Estimates for ideal, clean interfaces

At the estimated r2SCAN+rVV10 level, a rhodium (001)/vanadium monoboride (101) stack (remark: this method has passed no lab check, and failed one on pairs that react) shows a work of separation of 5.16 J/m². According to estimated r2SCAN+rVV10, bismuth phosphate (10-10) with a titanium dioxide (100) (P4<sub>2</sub>/mnm) overlayer has a work of separation of 0.56 J/m². At the estimated r2SCAN+rVV10 level, tribarium silicate (001) with a hafnium nitride (100) overlayer (remark: this method failed a lab check: work of separation) shows a work of separation of 1.26 J/m². At the estimated r2SCAN+rVV10 level, iron carbide (110) with a Ta<sub>2</sub>GaC (0001) overlayer shows a work of separation of 4.81 J/m². According to estimated r2SCAN+rVV10, Fd-3m HfW2(100) on Fd-3m LuIr2(110) has a work of separation of 5.39 J/m². At the estimated r2SCAN+rVV10 level, CaZnF<sub>4</sub> (112) with a silver subfluoride (01-11) overlayer (remark: this method failed a lab check: work of separation) shows a work of separation of 0.73 J/m². At the estimated r2SCAN+rVV10 level, Fm-3m PtSn2(111) on R3m InSe(0001) (remark: this method failed a lab check: work of separation) shows a work of separation of 0.3 J/m². At the estimated r2SCAN+rVV10 level, cadmium telluride (100) with a Nb<sub>2</sub>B<sub>3</sub> (010) overlayer (remark: this method failed a lab check: work of separation) shows a work of separation of 2.07 J/m².